Machine-learning estimates, not calculations

{"compound": "α-Al2O3", "space_group": "R-3c", "system": "Br on O's site next to Ge on Al's site", "method": "ML-HSE06", "binding energy E_b ((Br(O)–Ge(Al))⁻ from Br(O)⁺ + Ge(Al)²⁻, energy cost of separating the pair) [eV]": 1.84}
{"compound": "ZnSe", "system": "S at the Se position next to Li at the Zn position", "method": "ML-predicted HSE06", "binding energy E_b (Fermi level at the valence band maximum, energy cost of separating the pair) [eV]": 0.18}
{"compound": "4H-SiC", "space_group": "P63mc", "system": "Al on Si's site next to interstitial N", "method": "estimated HSE06", "binding energy E_b ((Al(Si)–Nᵢ)²⁻ from Al(Si)⁻ + Nᵢ⁻, energy cost of separating the pair) [eV]": -0.31}
{"compound": "rutile SnO₂", "space_group": "#136", "system": "O monovacancy next to Fe at the Sn position", "method": "estimated HSE06", "binding energy E_b (neutral pair from neutral constituents, energy cost of separating the pair) [eV]": 0.21}